Machine-learning estimates, not calculations

hexagonal Tb(10-10)/rhombohedral AlF3(01-12) | ML-predicted r2SCAN+rVV10 (remark: this method failed a lab check: work of separation) | work of separation 1.29 J/m²
I4/mmm TiAl3(112) on C2/m CoGe(100) | ML-predicted r2SCAN+rVV10 | work of separation 3.1 J/m²
tetragonal ZnSnP2(110)/orthorhombic Sb2Se3(101) | ML-predicted r2SCAN+rVV10 | work of separation 0.51 J/m²
C2/m Ni3Sn4(001) on P4/mmm Sr2Nb5O9(001) | ML-predicted r2SCAN+rVV10 | work of separation 1.15 J/m²
P63/mmc Pt2B(0001) on Fddd Ag2SeO4(001) | ML-predicted r2SCAN+rVV10 (remark: this method failed a lab check: work of separation) | work of separation 1.56 J/m²
Pm-3n Mo3Ge(100) on Cmcm FeAl6(111) | ML-predicted r2SCAN+rVV10 | work of separation 4.12 J/m²
bcc W(100)/half-Heusler YNiSb(100) | ML-predicted r2SCAN+rVV10 (remark: this method failed a lab check: work of separation) | work of separation 3.2 J/m²
ZrC(001) (rock salt type) covered by Ir(001) | ML-predicted r2SCAN+rVV10 (remark: this method has passed no lab check, and failed one on pairs that react) | work of separation 3.85 J/m²
tetragonal Ca4As2O(001)/rhombohedral CuInO2(01-12) | ML-predicted r2SCAN+rVV10 | work of separation 1.09 J/m²
hexagonal CaP(10-10)/cubic AlP(110) | ML-predicted r2SCAN+rVV10 | work of separation 1.24 J/m²
Pm-3m HfIr3(100) on I4/mmm Hf3Te2(001) | ML-predicted r2SCAN+rVV10 | work of separation 1.79 J/m²
1T'-MoTe2(001)/tetragonal Sn(101) | ML-predicted r2SCAN+rVV10 | work of separation 0.49 J/m²
tetragonal Sr4As2O(101)/cubic BaF2(111) | ML-predicted r2SCAN+rVV10 | work of separation 0.56 J/m²
monoclinic Pt3Si(11-1)/tetragonal CuAl2(110) | ML-predicted r2SCAN+rVV10 | work of separation 3.78 J/m²
CuPd(110) on Ti-ended Ti3AlC2(0001) (312 MAX structure) | ML-predicted r2SCAN+rVV10 (remark: this method has passed no lab check, and failed one on pairs that react) | work of separation 4.7 J/m²
TaN(001) (rock salt structure) covered by CuPd(110) | ML-predicted r2SCAN+rVV10 (remark: this method has passed no lab check, and failed one on pairs that react) | work of separation 3.03 J/m²